crystal  symmetry  theory  universal anisotropy
Pd5Se  C2/m  ML-r2SCAN meta-GGA  1.8